Estimated by a model fitted to DFT

LaMg3(100) deposited on ThRh3(110)
functional: ML-r2SCAN+rVV10
ideal work of separation (W_sep): 3.77 J/m²

Nb3Sn(100) deposited on NiSi3P4(100)
functional: ML-r2SCAN+rVV10
remark: this method failed a lab check: work of separation
ideal work of separation (W_sep): 3.4 J/m²

Fm-3m Co(111) on I4/mmm Ba3In2O6(001)
functional: ML-r2SCAN+rVV10
remark: this method failed a lab check: work of separation
ideal work of separation (W_sep): 0.94 J/m²

Pd(111) in contact with MoC(10−11) (tungsten carbide type)
functional: ML-r2SCAN+rVV10
remark: this method has passed no lab check, and failed one on pairs that react
separation work: 4.09 J/m²

NbSe2(0001) deposited on InSb(111)B
functional: ML-r2SCAN+rVV10
remark: this method failed a lab check: work of separation
ideal work of separation (W_sep): 0.5 J/m²

Al(100) deposited on triclinic HfZrO4(001) [baddeleyite (001)]
functional: ML-r2SCAN+rVV10
remark: this method failed a lab check: work of separation
ideal work of separation (W_sep): 1.33 J/m²

HfSi(001) deposited on Ti2O(0001)
functional: ML-r2SCAN+rVV10
ideal work of separation (W_sep): 3.87 J/m²

P4/nmm PbClF(001) on I4/mmm Bi2O2Se(101)
functional: ML-r2SCAN+rVV10
ideal work of separation (W_sep): 0.28 J/m²

Ta2C(01-11) deposited on TmAu(110)
functional: ML-r2SCAN+rVV10
ideal work of separation (W_sep): 2.87 J/m²

Im-3m Nb(110) on I-42d CuInSe2(110)
functional: ML-r2SCAN+rVV10
remark: this method failed a lab check: work of separation
ideal work of separation (W_sep): 2.57 J/m²

Nb(100) deposited on SmRh(100)
functional: ML-r2SCAN+rVV10
ideal work of separation (W_sep): 4.6 J/m²

RuAl(100) deposited on CdO(100)
functional: ML-r2SCAN+rVV10
remark: this method failed a lab check: work of separation
ideal work of separation (W_sep): 2.12 J/m²

MoC(11-20) deposited on Er2O2Se(01-11)
functional: ML-r2SCAN+rVV10
remark: this method failed a lab check: work of separation
ideal work of separation (W_sep): 1.44 J/m²

ZrTe3(001) deposited on GaAs(110)
functional: ML-r2SCAN+rVV10
remark: this method failed a lab check: work of separation
ideal work of separation (W_sep): 0.4 J/m²

SrAg5(0001) deposited on SiO2(101) [P41212]
functional: ML-r2SCAN+rVV10
remark: this method failed a lab check: work of separation
ideal work of separation (W_sep): 2.09 J/m²

tetragonal BaTiO3(100) deposited on RuTe2(100)
functional: ML-r2SCAN+rVV10
ideal work of separation (W_sep): 0.53 J/m²

Pnma IrSi(011) on Cmcm Pd3S(001)
functional: ML-r2SCAN+rVV10
ideal work of separation (W_sep): 2.68 J/m²

SrZnF4(101) deposited on Si(100)
functional: ML-r2SCAN+rVV10
ideal work of separation (W_sep): 1.35 J/m²

NiTe2(0001) deposited on NbP(103)
functional: ML-r2SCAN+rVV10
ideal work of separation (W_sep): 0.89 J/m²

TiSb2(112) deposited on NdMg2(111)
functional: ML-r2SCAN+rVV10
ideal work of separation (W_sep): 2.17 J/m²

Pt2Si(101) deposited on KDyS2(0001)
functional: ML-r2SCAN+rVV10
remark: this method failed a lab check: work of separation
ideal work of separation (W_sep): 0.51 J/m²

Co2FeAl(100) deposited on BaNbO3(110)
functional: ML-r2SCAN+rVV10
ideal work of separation (W_sep): 1.81 J/m²

Fd-3m Fe3O4(111) on P63/mmc TaS2(0001)
functional: ML-r2SCAN+rVV10
ideal work of separation (W_sep): 1.7 J/m²

Ag2ZnSiO4(010) deposited on MgGeAs2(110)
functional: ML-r2SCAN+rVV10
ideal work of separation (W_sep): 1.06 J/m²